# A fitted model's guesses for possibly hypothetical materials

the Y(0001)–Sr-terminated SrZrO<sub>3</sub>(101) (orthorhombic perovskite structure) interface was studied in ML-r²SCAN+rVV10 (remark: this method failed a lab check), where its work of separation (WoS) equals 1.41 J m⁻².

Within ML-r²SCAN+rVV10, the Fe(110)–YAlO<sub>3</sub>(001) (orthorhombic perovskite structure) interface (remark: this method failed a lab check) is found to have a work of separation (WoS) of 1.88 J m⁻².